Properties predicted by machine learning for materials that may not exist:

We ran ML-r2SCAN+rVV10 on monolayer WSSe (S side down) on In(101) and found that its unrelaxed work of separation W_sep is 0.4 J m-2. When 1L-WS2/CuZn (110) is calculated with ML-r2SCAN+rVV10, the unrelaxed work of separation W_sep is 0.5 J m-2. We ran ML-r2SCAN+rVV10 on 1L-h-BN/Pt3Sn (111) and found that its unrelaxed work of separation W_sep is 0.4 J m-2. We ran ML-r2SCAN+rVV10 on 1L-MoSi2N4/NbC (100) and found that its unrelaxed work of separation W_sep is 0.5 J m-2. When monolayer ZrS2 on Pd(110) is calculated with ML-r2SCAN+rVV10, the unrelaxed work of separation W_sep is 1.8 J m-2. When 1L-GaSe/Pd (110) is calculated with ML-r2SCAN+rVV10, the unrelaxed work of separation W_sep is 1.2 J m-2. We ran ML-r2SCAN+rVV10 on 1L-SnO/TaN (110) and found that its unrelaxed work of separation W_sep is 1.9 J m-2. We ran ML-r2SCAN+rVV10 on 1L-SnSe/ZrSiSe and found that its unrelaxed work of separation W_sep is 0.4 J m-2. When 1L-arsenene/Ni (110) is calculated with ML-r2SCAN+rVV10, the unrelaxed work of separation W_sep is 2.9 J m-2. We ran ML-r2SCAN+rVV10 on monolayer PtS2 on AuIn2(111) and found that its unrelaxed work of separation W_sep is 0.6 J m-2. We ran ML-r2SCAN+rVV10 on 1L-HfSe2/Tl (10-10) and found that its unrelaxed work of separation W_sep is 0.5 J m-2. When 1L-WSSe (S side down)/Ru (10-10) is calculated with ML-r2SCAN+rVV10, the unrelaxed work of separation W_sep is 1.5 J m-2. We ran ML-r2SCAN+rVV10 on 1L-BiOBr/Pd (111) and found that its unrelaxed work of separation W_sep is 0.6 J m-2. When monolayer GeS on Td-MoTe2 is calculated with ML-r2SCAN+rVV10, the unrelaxed work of separation W_sep is 0.3 J m-2. We ran ML-r2SCAN+rVV10 on monolayer PbI2 on Ag(100) and found that its unrelaxed work of separation W_sep is 0.4 J m-2. When 1L-WSi2N4/AuIn2 (111) is calculated with ML-r2SCAN+rVV10, the unrelaxed work of separation W_sep is 0.3 J m-2. When 1L-h-BN/Co (10-10) is calculated with ML-r2SCAN+rVV10, the unrelaxed work of separation W_sep is 0.5 J m-2. We ran ML-r2SCAN+rVV10 on 1L-BiOBr/Ni (111) and found that its unrelaxed work of separation W_sep is 0.5 J m-2. When 1L-ZrS3/Sn (100) is calculated with ML-r2SCAN+rVV10, the unrelaxed work of separation W_sep is 0.4 J m-2. When 1L-ZrS3/Au (110) is calculated with ML-r2SCAN+rVV10, the unrelaxed work of separation W_sep is 0.7 J m-2. When 1L-ZrS3/TaN (100) is calculated with ML-r2SCAN+rVV10, the unrelaxed work of separation W_sep is 3.9 J m-2. We ran ML-r2SCAN+rVV10 on 1L-SnSe2/Sn (101) and found that its unrelaxed work of separation W_sep is 0.9 J m-2. We ran ML-r2SCAN+rVV10 on 1L-GeSe/Zn (10-10) and found that its unrelaxed work of separation W_sep is 0.6 J m-2. We ran ML-r2SCAN+rVV10 on 1L-phosphorene/NbSe2 and found that its unrelaxed work of separation W_sep is 0.3 J m-2.